# A fitted model's guesses for possibly hypothetical materials (not calculations)

We ran ML-r2SCAN with HSE06 band edges on the O vacancy (V<sub>O</sub>) in SrSe<sub>2</sub>O<sub>5</sub> in No. 14 (at the defect's most favorable μ limit) (remark: further charges may be stable) and found that its formation energy ΔE<sub>f</sub> with the Fermi level at the center of the bandgap is 1.25 eV. When intermetallic RuCuZn<sub>6</sub> in No. 15 is calculated with ML-r2SCAN meta-GGA, the compression modulus is 132 GPa. When the (11-21) facet of AgHf<sub>3</sub>S<sub>6</sub> (silver hafnium sulfide) in No. 162 is calculated with ML-r2SCAN+D4, the work function φ is 4.60 eV. When intermetallic Co<sub>3</sub>Ir<sub>5</sub> in No. 15 is calculated with ML-r2SCAN meta-GGA, the compression modulus is 291 GPa. When amorphous Ni<sub>90</sub>Y<sub>10</sub> is calculated with ML-r2SCAN meta-GGA (remark: a learned potential made the glass), the mass per unit volume is 8.36 g cm⁻³. We ran ML-r2SCAN+rVV10 on LaRh<sub>2</sub>(100) with a CrB<sub>4</sub>(101) overlayer, lattice match 4 (remark: this method failed a lab check) and found that its W<sub>sep</sub> is 3.64 J/m2. We ran ML-r2SCAN+rVV10 on the Re(0001)/O-ended delafossite-structured PdCoO<sub>2</sub>(0001) interface (remark: this method failed a lab check) and found that its W<sub>sep</sub> is 3.85 J/m2. We ran ML-r2SCAN+rVV10 with HSE06 band edges on CaPtF<sub>6</sub>(11-20)/ilmenite-type CaSnO<sub>3</sub>(0001) and found that its band offset VBM(CaPtF<sub>6</sub>) − VBM(CaSnO<sub>3</sub>) is -2.24 eV. We ran ML-r2SCAN meta-GGA on amorphous (P<sub>2</sub>O<sub>5</sub>)<sub>0.439</sub>(SiO<sub>2</sub>)<sub>0.388</sub>(SrO)<sub>0.173</sub> (remark: a learned potential made the glass) and found that its static relative permittivity is 5.21. We ran ML-HSE06 hybrid DFT on Ca<sub>4</sub>Yb<sub>2</sub>SiP<sub>2</sub> in No. 139 and found that its predicted E<sub>g</sub> is 0.46 eV. When NaLuS<sub>2</sub>(10-14) with a LaOCl(001) overlayer is calculated with ML-r2SCAN+rVV10 (remark: this method failed a lab check), the W<sub>sep</sub> is 0.57 J/m2. When a (01-12)-oriented B<sub>4</sub>C surface in No. 166 (from the bulk band edges) is calculated with ML-HSE06 hybrid DFT, the VBM depth below vacuum is 5.97 eV.